Estimated by a model fitted to DFT

Formula	Theory	Remark	Work of separation [J/m²]
titanium aluminide (101) deposited on strontium oxide (110)	ML-predicted r²SCAN+rVV10	this method failed a lab check: a work of adhesion's change between two substrates	2.05
P213 RhSi(100) on Pm-3m MgAu(110)	ML-predicted r²SCAN+rVV10	-	2.2
P6₃/mmc scandium monotelluride (101̄0)/Cmc2₁ Rb₂Se₃(110)	ML-predicted r²SCAN+rVV10	this method failed a lab check: work of separation	0.44
P4/mmm iron platinum (101)/R3̄ CaMgC₂O₆(101̄1)	ML-predicted r²SCAN+rVV10	this method failed a lab check: work of separation	0.52